Machine-learning estimates for real and hypothetical materials

C2/m Ga2O3(100) on Pnma SrZrO3(010)
functional: ML-r2SCAN+rVV10
shortest interatomic distance across the interface: 1.95 angstrom

La$_{4}$MgZn$_{3}$Ga$_{4}$Ge$_{8}$ in P3m1
functional: ML-DFT-r2SCAN
C$_{11}$: 121 GPa

SrLa$_{2}$YGa$_{8}$ in P2$_{1}$/m
functional: ML-DFT-r2SCAN
DOS at the Fermi level: 0.397 per eV per atom

NaLi$_{2}$Br$_{2}$Cl in Cmcm
functional: ML-r2SCAN+rVV10 shifted to the HSE06 gap
photon energy hν at the 10 per micron onset of direct absorption: 6.85 eV